Values estimated by a neural network for possibly hypothetical materials.

ML-DFT-HSE06 predicts that a Sn-on-Cd antisite in cadmium tin oxide (CdSnO3) (R3c) (remark: further charges may be stable) has a transition level ε(0/+) measured from the VBM of 2.7 eV.
ML-r2SCAN+rVV10 with HSE06 band edges gives B on Zn's site in CdZnTe2 (P3m1) (remark: further charges may be stable) a transition level ε(0/+) measured from the VBM of 1.1 eV.
ML-r2SCAN with HSE06 band edges gives a Ce atom occupying a Pb lattice site in lead titanium oxide (PbTiO3) (P4mm) (remark: further charges may be stable) a transition level ε(0/+) measured from the VBM of 2.7 eV.
ML-r2SCAN+rVV10 with HSE06 band edges gives an I atom occupying a Se lattice site in rubidium selenide (Rb2Se2) (P-62m) (remark: further charges may be stable) a transition level ε(0/+) measured from the VBM of 0.6 eV.